Learned estimates of DFT results for real and hypothetical materials:

Calculations on the (110) surface of La3Rh3Sb4 [I-43d] with ML-r²SCAN yield an electron work function of 3.79 eV.
Calculations on a ZrPH(201) slab [P4/nmm, tetragonal] with ML-r²SCAN yield an electron work function of 4.34 eV.
Calculations on a ThFe2Co4Ge(114) slab [I4/mmm, tetragonal] with ML-r²SCAN yield an electron work function of 3.91 eV.
With ML-r²SCAN, we obtain for a Cs4BaP(102) slab [P4/nmm, tetragonal] an electron work function of 1.85 eV.
With ML-r²SCAN, we obtain for a Ti2RuS4(22-1) slab [C2/m, monoclinic] an electron work function of 4.73 eV.
Calculations on a SiPd2Sb(111) slab [Fm-3m, cubic] with ML-r²SCAN yield an electron work function of 4.77 eV.
With ML-r²SCAN, we obtain for a Ni5Zn2GaB2(110) slab [P4/mbm, tetragonal] an electron work function of 4.64 eV.
With ML-r²SCAN, we obtain for a L21 Ni2ZrAl(111) slab an electron work function of 4.41 eV.
With ML-r²SCAN, we obtain for a Ca5ScAg6(100) slab [Cmmm, orthorhombic] an electron work function of 3.00 eV.
With ML-r²SCAN+rVV10, we obtain for a Rb2CoMnS4(111) slab [Fddd, orthorhombic] an electron work function of 3.88 eV.
Calculations on the (10-11) surface of Sc8CP3Se3 [R-3m] with ML-r²SCAN yield an electron work function of 3.53 eV.
With ML-r²SCAN, we obtain for a La4Si3(110) slab [I-43d, cubic] an electron work function of 2.68 eV.